{"compound": "crystalline Si/a-Al2O3", "method": "ML-r²SCAN", "remark": "a learned potential made the glass; this method failed a lab check", "effective work function [eV]": 3.93}
{"compound": "Zn0.5625Mg0.4375Se0.9375Te0.0625/In0.9375Al0.0625P on InP(001)", "method": "ML-HSE06 + SOC", "remark": "this method failed a lab check", "electron barrier from the first layer into the second [eV]": -0.40}
{"compound": "amorphous Y53Al24Si15Ti8 oxide", "method": "ML-r²SCAN", "remark": "a learned potential made the glass", "estimated gap with tail states [eV]": 3.66}
{"compound": "amorphous germanium-antimony-selenium (30 at.% Ge, 50 at.% Sb and 20 at.% Se)", "method": "ML-r²SCAN", "remark": "a learned potential made the glass", "static dielectric constant": 34.3}